| formula | method | remark | work of separation W$_{sep}$ [J m⁻²] |
|---|---|---|---|
| Cr(110) bonded to Sc$_2$Si$_2$O$_7$(110) | ML-r²SCAN+rVV10 | this method failed a lab check | 1.52 |
| W(110) bonded to MgO(001) | ML-r²SCAN+rVV10 | this method failed a lab check | 0.91 |
| Ni(001) bonded to MoB(112) | ML-r²SCAN+rVV10 | this method failed a lab check | 4.69 |
| Ni(111) on LiYF4(112) (scheelite structure) | ML-r²SCAN+rVV10 | this method failed a lab check | 0.56 |
| RuAl(110) bonded to corundum-structured Al$_2$O$_3$(11$\bar{2}$0) | ML-r²SCAN+rVV10 | this method failed a lab check | 1.59 |
| Al$_3$Sc(111) bonded to CaTiO$_3$(001) | ML-r²SCAN+rVV10 | this method failed a lab check | 1.37 |
| Ta(110) bonded to Ta-terminated tungsten carbide-structured TaN(10$\bar{1}$2) | ML-r²SCAN+rVV10 | this method failed a lab check | 4.34 |
| Rh(001) bonded to RuSi(110) | ML-r²SCAN+rVV10 | this method failed a lab check | 4.90 |
| CuZn(110) bonded to Ta$_2$C(0001) | ML-r²SCAN+rVV10 | this method failed a lab check | 4.19 |
| Cu(001) bonded to CaF$_2$(110) | ML-r²SCAN+rVV10 | this method failed a lab check | 0.53 |
| Ru(0001) bonded to Ta$_2$O$_5$(100) | ML-r²SCAN+rVV10 | this method failed a lab check | 1.43 |
| Re(0001) bonded to La$_2$SiO$_5$($\bar{1}$01) | ML-r²SCAN+rVV10 | this method failed a lab check | 1.26 |
| Ir(001) on Ga2O3(01−12) (corundum structure) | ML-r²SCAN+rVV10 | this method failed a lab check | 2.13 |
| Ag(111) bonded to NaTaO$_3$(001) | ML-r²SCAN+rVV10 | this method failed a lab check | 0.59 |
| Cd(0001) bonded to MoSi-terminated Mo$_3$Si(001) | ML-r²SCAN+rVV10 | this method failed a lab check | 2.11 |
| Rh(111) bonded to LaB$_6$(111) | ML-r²SCAN+rVV10 | this method failed a lab check | 3.30 |
| Pt(001) bonded to LaInO$_3$(100) | ML-r²SCAN+rVV10 | this method failed a lab check | 1.88 |
| Ce(001) bonded to HfSi(111) | ML-r²SCAN+rVV10 | this method failed a lab check | 2.80 |
| RuAl(110) bonded to quartz-structured GeO$_2$(0001) | ML-r²SCAN+rVV10 | this method failed a lab check | 0.59 |
| Ca(111) on HfC(110) (rock salt structure) | ML-r²SCAN+rVV10 | this method failed a lab check | 3.08 |
| Bi(0001) on Pt2Si(112) (ThH2 structure) | ML-r²SCAN+rVV10 | this method failed a lab check | 1.22 |
| Cu(001) on Sr-ended SrHfO3(101) (orthorhombic perovskite structure) | ML-r²SCAN+rVV10 | this method failed a lab check | 1.09 |
| Fe(110) bonded to Al-terminated Ti$_3$AlC$_2$(0001) | ML-r²SCAN+rVV10 | this method failed a lab check | 3.89 |
| Ir(111) on Mo2N(101) (anti-anatase structure) | ML-r²SCAN+rVV10 | this method failed a lab check | 4.06 |